# Estimates from a network trained on simulations (not first-principles results)

| Compound | Space group | System | Theory | Result |
|---|---|---|---|---|
| K$_9$Al$_{16}$ZnIn$_8$Ru$_2$ | P4mm | - | ML-r²SCAN+rVV10 | compression modulus 27 GPa |
| solid solution of palladium in titanium at a temperature of 650 K | - | - | ML-r²SCAN | grain boundary segregation free energy -0.3 eV |
| Ba$_3$Rh$_2$In$_2$ | C2/m | - | ML-r²SCAN+rVV10 | compression modulus 36 GPa |
| Hf$_3$MoO$_7$(110) surface | Cmcm | from the bulk band edges | ML-HSE06 | valence band maximum below the vacuum level 4.1 eV |